crystal, method, remark, result
"In0.6875Ga0.3125As0.75P0.25/In0.5Al0.5As0.25P0.75, strained to InP (001)", ML-HSE06 with spin–orbit coupling, this method failed a lab check, conduction band offset ΔE_c (positive if lower in In0.6875Ga0.3125As0.75P0.25) 0.71 eV
"InxGa1−xAs (x = 0.5)/AlAs1−xSbx (x = 0.6875), strained to InP (001)", ML-HSE06 with spin–orbit coupling, this method failed a lab check, conduction band offset ΔE_c (positive if lower in In0.5Ga0.5As) 0.87 eV
Si0.9375Sn0.0625/In0.3125Ga0.6875As0.5P0.5 on Si0.59Ge0.41(001), ML-HSE06 with spin–orbit coupling, this method failed a lab check, conduction band offset ΔE_c (positive if lower in Si0.9375Sn0.0625) 0.39 eV
"ZnxCd1−xSe (x = 0.3125)/InP, strained to GaP0.625Sb0.375 (001)", ML-HSE06 with spin–orbit coupling, this method failed a lab check, conduction band offset ΔE_c (positive if lower in Zn0.3125Cd0.6875Se) 0.24 eV